# Values estimated by a neural network for known or invented materials (not simulated directly)

ML-r2SCAN predicts that NdYB2N4 (space group No. 5) (300 K) has a lattice thermal conductivity without isotope scattering of 5 W/mK. ML-r2SCAN predicts that NbP2S8 (space group No. 118) (300 K) has a lattice thermal conductivity without isotope scattering of 1.5 W/mK. ML-r2SCAN+U predicts that FeGaSeO6 (space group P-31c) (at 300 K) has a lattice thermal conductivity without isotope scattering of 11 W/mK. ML-r2SCAN predicts that AuRhS2 (space group No. 15) (300 K) has a lattice thermal conductivity without isotope scattering of 16 W/mK. ML-r2SCAN+rVV10 gives AgIn4AlTe8 (space group R-3) (at 300 K) a lattice thermal conductivity without isotope scattering of 1.0 W/mK. ML-r2SCAN predicts that KSbP2Se6 (space group P4mm) (temperature: 300) has an isotope-pure κph at T = 300 K, averaged over directions (BTE, r2SCAN) of 0.4 W/mK. ML-r2SCAN+rVV10 predicts that ZrBr2S2 (space group No. 71) has an isotope-pure κph at T = 300 K, averaged over directions (BTE, r2SCAN) of 4 W/mK. ML-r2SCAN+rVV10 gives ZnGa3S4 (space group No. 156) an isotope-pure κph at T = 300 K, averaged over directions (BTE, r2SCAN) of 20 W/mK.